Surrogate-model predictions

{"compound": "beta-Ga2O3", "space_group": "C2/m", "system": "Fe on Ga's site next to Ta on Ga's site", "method": "ML-predicted hybrid DFT (HSE06)", "remark": "shallow levels aren't counted", "(+1/0) defect level above the top of the valence band [eV]": 3.69}
{"compound": "wurtzite GaN", "space_group": "P63mc", "system": "Hf on Ga's site next to Mn on Ga's site", "method": "surrogate hybrid DFT (HSE06)", "association energy ((Hf_Ga–Mn_Ga) (q = 0) formed from Hf_Ga (q = +1) + Mn_Ga (q = -1), positive = bound) [eV]": 0.62}
{"compound": "wurtzite ZnO", "space_group": "P63mc", "system": "F on O's site next to interstitial Co", "method": "estimated hybrid DFT (HSE06)", "association energy (Fermi level in the middle of the gap, positive = bound) [eV]": -0.55}
{"compound": "monoclinic HfO2", "space_group": "#14", "system": "defect pair of a substitutional nitrogen impurity at the oxygen site and a substitutional silver impurity at the hafnium site", "method": "ML-hybrid DFT (HSE06)", "remark": "shallow levels aren't counted", "(+4/+3) defect level above the top of the valence band [eV]": 0.65}
{"compound": "InP (indium phosphide)", "system": "migration of the aluminum interstitial, q=+3", "method": "surrogate hybrid DFT (HSE06)", "migration barrier [eV]": 1.52}
{"compound": "cubic Y2O3", "space_group": "Ia-3", "system": "Ca on Y's site next to La on Y's site", "method": "estimated hybrid DFT (HSE06)", "remark": "shallow levels aren't counted", "(+1/0) defect level above the top of the valence band [eV]": 0.54}
{"compound": "α-Al2O3", "system": "defect pair of a substitutional titanium impurity at the aluminum site and a substitutional boron impurity at the aluminum site", "method": "ML-predicted hybrid DFT (HSE06)", "remark": "shallow levels aren't counted", "(-1/-2) defect level above the top of the valence band [eV]": 7.53}
{"compound": "sinoite (Si2N2O)", "system": "defect pair of a substitutional titanium impurity at the silicon site and a substitutional magnesium impurity at the silicon site", "method": "ML-hybrid DFT (HSE06)", "remark": "shallow levels aren't counted", "(+1/0) defect level above the top of the valence band [eV]": 0.36}